Estimates, from a fitted model

Columns: ML-estimated band gap energy [eV]; ML-estimated rigidity modulus [GPa]; ML-estimated low-frequency dielectric constant; ML-estimated Young's modulus [GPa]; ML-estimated bulk modulus [GPa]
RbTb0.94Nd0.06Se2: 2.9 23.7 11.0 59 38.9
TlPbBr3: 2.8 7.6 31.1 20.0 18.9
K2Mg3Se4: 3.6 14.2 9.0 36.7 28.8
K6Ta1.47Nb2.53S25: 2.0 11.0 9.2 27.8 19.5
Cs2Ge2S8Zn3: 3.5 14.7 7.9 38.0 24.8
NaY0.98Nd0.02S2: 3.9 31.4 11.8 77 48.0
Te2AgZnSbS: 0.9 14.5 24.8 38.9 34.0
WSe1.2S0.8: 1.8 39.0 12.0 94 54